Output of a DFT surrogate for materials that may not exist.

At the ML-r2SCAN+rVV10 level, the NiLa2C2 (105) surface in I4/mmm, no. 139 shows a surface energy σ of 1.21 J m⁻².
According to ML-r2SCAN+U+rVV10, GeW9O30 in P-1, no. 2 has a shear modulus G of 64 GPa.
At the ML-r2SCAN+U and HSE06 level, RhScO3 in P63cm shows a static dielectric constant of 14.1.
At the ML-r2SCAN level, MnLaKO3 in C2/m, no. 12 (at a temperature of 300 K) shows a lattice thermal conductivity κ_pure of isotopically pure material of 2.66 W/mK.